Read every value below as a machine-learned estimate of what the stated method would give, not as a calculation or measurement. Some random noise has been added.

According to surrogate r²SCAN, the bulk-to-interface segregation energy for an interstitial zirconium atom at the interface of YCu2 (relaxed from COD 2310298) on SiGe(001) (remark: an idealized interface) equals -2.6 eV.
The surrogate r²SCAN result for the dopant segregation energy (best interface site relative to the semiconductor interior, negative if the interface is preferred) of beryllium substituting for Si at the interface of SiGe(110) with an overlayer of PdCu3 (remark: an idealized interface) is -0.9 eV.
What does surrogate HSE06 give for the E_bind for neutral defects (energy released on pairing) of a nearest-neighbor Nbᵢ–Ag(Si) pair in 4H-SiC? 4.84 eV.
Modelling a single Mo vacancy and substitutional tantalum on the Mo site side by side in ML MoSe2 with surrogate HSE06, one finds that the pair dissociation energy (energy needed to split the neutral pair into isolated neutral defects) is about 0.7 eV.
